# ML estimates for known or invented materials (not calculations)

We ran ML-r²SCAN + SOC on orthorhombic MgGaAlO4 in Cmcm, No. 63 and found that its spin-splitting parameter α of the valence band is 0.000 eV Å.
When orthorhombic Sr5Ca3Cu3S2O17 in Imm2, No. 44 is calculated with ML-r²SCAN shifted to the HSE06 gap, the α at 589 nm (direct transitions only) is 0 per μm.
When cubic Ta3In2N in P4132, No. 213 is calculated with ML-r²SCAN, the root-mean-square Fermi velocity is 2.8 ×10⁵ m/s.
When hexagonal Ca5Ga4 in P63/mcm, No. 193 is calculated with ML-r²SCAN, the 11 component of the elastic stiffness tensor in Voigt notation is 63 GPa.
We ran ML-r²SCAN on the (010) surface of Sc2NiGeBiO7 in Cc and found that its ESS − EV (filled surface states) is 0.18 eV.
We ran ML-r²SCAN+U on B3MoO6 in R-3 and found that its max. phonon frequency is 1528 1/cm.
We ran ML-r²SCAN on monoclinic Ti2Ni3Hg4 in C2/m, No. 12 and found that its CIE L* is 79.
We ran ML-r²SCAN on tetragonal hafnium phosphide in I41md, No. 109 and found that its average phonon frequency is 225 1/cm.
We ran ML-r²SCAN+rVV10 on tetragonal Sr2H2IBr in P4mm, No. 99 and found that its ab-plane effective electron mass is 0.5 m_0.
We ran ML-r²SCAN on Hf3RhZn8 in R3m and found that its mean imaginary part of the interband dielectric function from 800 to 2500 nm is 43.
When triclinic K2Cr2HAsO10 in P-1, No. 2 is calculated with ML-HSE06, the sub-bandgap reflectance is 0.063.
When the (010) surface of MgNi3O4 in Pmn21 is calculated with ML-r²SCAN, the ESS − EV (filled surface states) is 0.23 eV.